Machine-learning estimates, not calculations

Q: What does estimated r2SCAN+rVV10 give for Zr$_{5}$Si$_{3}$(10-11) grown on RuB$_{2}$(100)?
A: The ideal work of separation (W$_{sep}$) is 4.2 J/m^2.

Task: estimate the estimated r2SCAN+rVV10 result for hexagonal Co(0001) grown on Cu$_{3}$Au(110).
Answer: ideal work of separation (W$_{sep}$) 3 J/m^2

Q: What does estimated r2SCAN+rVV10 give for PrN(100) grown on Ba$_{4}$Sb$_{2}$O(001)?
A: The ideal work of separation (W$_{sep}$) is 0.7 J/m^2.

Task: estimate the estimated r2SCAN+rVV10 result for R-3m RbSmO2(0001) on R-3m SrNiF6(11-20).
Answer: ideal work of separation (W$_{sep}$) 1.3 J/m^2